CuGa2Te4 [I-42m] by ML-r2SCAN meta-GGA -> formation energy -0.29 eV/atom
KMg4P3 [R-3m], (01-15) slab by ML-r2SCAN meta-GGA -> ionization energy 3.72 eV
AlZr4N3 [P63/mmc], (10-12) slab by ML-DFT (PBEsol) -> work function 3.12 eV
InAlN2 [Pmc21], Y on In's site by ML-r²SCAN with HSE06 band edges (remark: further charges may be stable) -> transition level above valence band (0/-1) 3.28 eV
Ga4GeO8 [C2/m], vanadium-on-Ga substitution by ML-DD-RSH-CAM (remark: further charges may be stable) -> transition level above valence band (+1/0) 2.99 eV
La3Si2O7Cl3 [P21] by ML-HSE06 hybrid DFT -> electronic permittivity 3.39
cubic Ar(111)/rhombohedral NaHF2(11-20) heterostructure, coincidence cell 2 by ML-r²SCAN+rVV10 with HSE06 band edges -> valence offset (film less substrate) -1.35 eV
monoclinic BaTi2O5(10-1)/rhombohedral LiRhO2(10-14) by ML-r²SCAN+rVV10 (remark: this method failed a lab check) -> work of separation 1.96 J/m²